Values estimated by a neural network (not calculations).

Calculations on EuAl2S4 (P2_1/c) with ML-r²SCAN yield a minimum lattice thermal conductivity of 0.679 W/(m K). Calculations on YMgGaO4 (P-1) with ML-HSE06 yield an estimated band gap with spin-orbit coupling of 5.05 eV. With ML-r²SCAN+rVV10, we obtain for LaScSb2 (R-3m) an interband ε2 (2 eV) of 12.2. Calculations on NiSb3Ag4 (P4/mmm) with ML-r²SCAN yield a states at Fermi level of 0.450 per eV per atom.